Estimates from a network trained on simulations for real and hypothetical materials (not first-principles results):

Calculations on triclinic Ti5(SO4)4 (space group P-1) with ML-r²SCAN+U and HSE06 yield an electronic permittivity of 3.7.
With ML-r2SCAN, we obtain for Sc5Mg4Zr (space group P4/mmm) a shear modulus of 30 GPa.
Calculations on a triclinic AgHgZnTe3(104) slab (space group P-1) with ML-r²SCAN+rVV10 yield a surface energy of 0.3 J/m2.
Calculations on the cubic GeTe(100)/trigonal La2O3(0001) heterojunction with ML-r²SCAN+rVV10 with HSE06 band edges yield a valence offset (film less substrate) of 2.9 eV.
Calculations on Cd2MnSbO6 (space group P-4) with ML-r²SCAN+U and HSE06 yield a static dielectric constant of 16.
With ML-r²SCAN+rVV10, we obtain for TiN(001) on ZrO2(100) (polar orthorhombic hafnia structure) (remark: this method failed a lab check) a work of separation of 1.6 J/m².
Calculations on BaMgNb2O7 (space group P-1) with ML-HSE06 yield a predicted band gap of 4.8 eV.
With ML-r²SCAN+rVV10 with HSE06 band edges, we obtain for C2/m MgV2O6(001) on Fm-3m Na2S(111) a valence offset (film less substrate) of -2.2 eV.
With ML-r²SCAN+rVV10 with HSE06 band edges, we obtain for cuprite-type Cu2O(111) with a Sn(100) overlayer an electron barrier of 0.9 eV.
Calculations on La0.6Sr0.4O0.79N0.34/GaN with ML-r²SCAN with hybrid band edges (remark: a learned potential made the glass; this method failed a lab check) yield an electron barrier of 0.3 eV.
With an ML model of a dielectric-dependent hybrid with spin–orbit coupling, we obtain for β-Ga2O3/β-AlIn0.25Ga0.75O3 on β-AlGaO3(001) (remark: this method failed a lab check) an electron barrier from the first layer into the second of 0.5 eV.
With ML-r²SCAN+U, we obtain for orthorhombic Gd3CuO6 (space group Amm2) (remark: without LO-TO splitting) a highest zone-center phonon of 631 cm-1.
With an ML model of a learned potential, we obtain for amorphous Sb70La17Ta13 oxide a density of 5.2 g/cm³.
Calculations on triclinic Cs2W3Mo3Te6 (space group P1) with ML-HSE06 yield a predicted band gap of 0.1 eV.
With ML-r2SCAN, we obtain for the neutral Ti vacancy (V(Ti)) in tetragonal Ti3WIr2 (space group P4/mmm) (under titanium-rich conditions) a formation energy of 3.1 eV.
With ML-r²SCAN with HSE06 band edges, we obtain for Mg on Si's site in MgSiP2 (space group P-4m2) (in the growth that favours it most) (remark: further charges may be stable) a formation energy with Fermi level in mid gap of 1.7 eV.
With ML-r2SCAN, we obtain for a cubic Ca2C(110) slab (space group Fm-3m) (from the bulk band edges) an ionization potential of 2.9 eV.
With ML-HSE06 with spin-orbit coupling, we obtain for YInO3 (space group Ibca) a predicted band gap of 3.7 eV.
With ML-r2SCAN, we obtain for triclinic La8Mg2Ti2SbIO16 (space group P-1) an electron effective mass of 5 m_e.
With ML-r2SCAN, we obtain for tetragonal CaTa3In3Rh2O16 (space group I4_1/a) a formation energy of -2.3 eV/atom.
With ML-r2SCAN, we obtain for an orthorhombic Sr3MgGa(001) slab (space group Cmcm) a surface energy of 0.5 J/m2.
With ML-r2SCAN, we obtain for a trigonal Na2TiTeO6(0001) slab (space group P-31c) (from the bulk band edges) an ionization potential of 5.5 eV.
With ML-r²SCAN+rVV10, we obtain for LiTlZnSiS4 (space group P-1) an electron effective mass of 0.7 m_e.
With ML-r²SCAN+rVV10, we obtain for a neutral Pd vacancy in Bi2PdHfSe6 (space group P21/m) (Pd-rich) a formation energy of 1.6 eV.
Calculations on the orthorhombic SrZnO2(101)/orthorhombic Si2CN4(100) interface with ML-r²SCAN+rVV10 (remark: this method failed a lab check) yield a work of separation of 1.5 J/m².
With ML-r2SCAN, we obtain for a tetragonal LaNiAsO(110) slab (space group P4/nmm) a surface energy of 0.9 J/m2.
With ML-r2SCAN, we obtain for Ca2P2O7 (space group P-1) an electron effective mass of 0.5 m_e.
With ML-r²SCAN+rVV10 with HSE06 band edges, we obtain for monolayer MoSe2 on AuAl2(111) (remark: this method failed a lab check) an electron barrier of 0.6 eV.
With ML-r2SCAN, we obtain for Nb2Cr3Ru (space group P63/mmc) a plasma frequency of 2.4 eV.
Calculations on a tetragonal BiMgGaS4(100) slab (space group P4/nnc) with ML-r²SCAN+rVV10 yield a surface energy of 0.4 J/m2.
Calculations on La3Rh4Zn4 (space group Immm) with ML-r2SCAN yield a plasma frequency of 3.3 eV.
With ML-r²SCAN+rVV10, we obtain for SrSeN2 (space group Pnnm) a static dielectric constant of 9.